These calculated values have been blurred a little, so none is exact

hafnon (hafnium silicate), Al_Si–N_O pair
functional: approximate hybrid DFT (HSE06)
remark: the host may rearrange around Al_Si–N_O(+2)
(3+/2+) defect level above the top of the valence band: 2.09 eV

monoclinic HfO2 (P21/c), Sn on Hf's site next to interstitial N
functional: approximate hybrid DFT (HSE06)
remark: Sn_Hf–N_i(+5) may not be converged
(5+/3+) defect level above the top of the valence band: 0.71 eV

diamond cubic Si (Fd-3m), Ge on Si's site next to N on Si's site
functional: approximate hybrid DFT (HSE06)
(+/0) defect level above the top of the valence band: 0.16 eV

zinc-blende SiGe, V_Si–V_Si pair, an ordered alloy
functional: approximate hybrid DFT (HSE06)
remark: v_Si–v_Si(0) can rearrange into a lower defect; v_Si–v_Si(-2) can rearrange into a lower defect; v_Si–v_Si can rearrange into a lower defect
(0/2-) defect level above the top of the valence band: 0.54 eV

4H-silicon carbide (No. 186), point defect V_Si
functional: approximate hybrid DFT (HSE06)
remark: v_Si can rearrange into a lower defect
(2-/3-) defect level above the top of the valence band: 3.31 eV

monoclinic HZO (HfZrO4) (No. 7), La_Zr–Ti_Hf pair, an ordered alloy
functional: approximate hybrid DFT (HSE06)
remark: the host may rearrange around La_Zr–Ti_Hf(+1)
(+/0) defect level above the top of the valence band: 0.36 eV

2H-aluminum nitride, Ca_Al–S_N pair
functional: approximate hybrid DFT (HSE06)
(2+/+) defect level above the top of the valence band: 0 eV

ZnTe (F-43m), N on Te's site next to a vacancy of Zn
functional: approximate hybrid DFT (HSE06)
remark: N_Te–v_Zn(+2) can rearrange into a lower defect; the host may rearrange around N_Te–v_Zn(+2); N_Te–v_Zn(+1) can rearrange into a lower defect; the host may rearrange around N_Te–v_Zn(+1); N_Te–v_Zn can rearrange into a lower defect
(2+/+) defect level above the top of the valence band: 0.14 eV

sapphire (aluminum oxide), H_i–H_i pair
functional: approximate hybrid DFT (HSE06)
(0/2-) defect level above the top of the valence band: 7.59 eV

beta-silicon nitride, C_Si–O_N pair
functional: approximate hybrid DFT (HSE06)
remark: some electrons of C_Si–O_N(-3) may be the host's own
(2-/3-) defect level above the top of the valence band: 5.19 eV

alpha-quartz silica, Sn_Si–Cu_i pair
functional: approximate hybrid DFT (HSE06)
(2+/+) defect level above the top of the valence band: 1.49 eV

monoclinic zirconium dioxide, Ta_Zr–H_i pair
functional: approximate hybrid DFT (HSE06)
(0/-) defect level above the top of the valence band: 5.7 eV

h-BN (P63/mmc), Si on B's site next to a vacancy of N
functional: approximate hybrid DFT (HSE06)
remark: Si_B–v_N(0) has rearranged away from the named sites
(0/-) defect level above the top of the valence band: 4.4 eV

monoclinic gallium(III) oxide, S_O–Ga_i pair
functional: approximate hybrid DFT (HSE06)
remark: S_O–Ga_i(+7) may not be converged; S_O–Ga_i(+5) may not be converged
(7+/5+) defect level above the top of the valence band: 0.35 eV

cubic gallium arsenide, Se_As–Te_As pair
functional: approximate hybrid DFT (HSE06)
remark: the host may rearrange around Se_As–Te_As(0); at or just beyond a band edge in HSE06
(2+/0) defect level above the top of the valence band: 1.31 eV

α-quartz germania (No. 152), Al_Ge–Hf_Ge pair
functional: approximate hybrid DFT (HSE06)
remark: the host may rearrange around Al_Ge–Hf_Ge(+1)
(+/0) defect level above the top of the valence band: 0.51 eV

cubic diamond (carbon), Al_C–H_i pair
functional: approximate hybrid DFT (HSE06)
(-/2-) defect level above the top of the valence band: 4.99 eV

bixbyite indium(III) oxide (No. 206), Mg_In–N_O pair
functional: approximate hybrid DFT (HSE06)
(2+/+) defect level above the top of the valence band: 2.01 eV